compound	space group	system	theory	remark	result
titanium digermanide/AlGaSb₂(001) interface	-	-	ML-r²SCAN	-	interface energy 1.1 J/m2
TlLa gate on a-HfO₂	-	-	ML-r²SCAN	a learned potential made the glass; this method failed a lab check	metal gate effective work function 3.3 eV
monoclinic lutetium silver vanadium telluride LuAgV₂Te₄	P2₁/m, no. 11	(2 1 3)-oriented surface, from the bulk band edges	ML-HSE	-	ionization potential 5.0 eV
cubic chromium gallium arsenide Cr₆GaAs	Pm3̄, no. 200	-	ML-r²SCAN	-	electrical resistivity at 300 K 59 micro-ohm cm